Machine-learning estimates, not calculations

estimated HSE06 predicts that Sc on Hf's site next to Te on O's site in monoclinic HfO2 in P21/c has a binding energy of the complex for Sc_Hf⁻¹ + Te_O⁺² ⇌ (Sc_Hf-Te_O)⁺¹ (positive if bound) of 1.21 eV.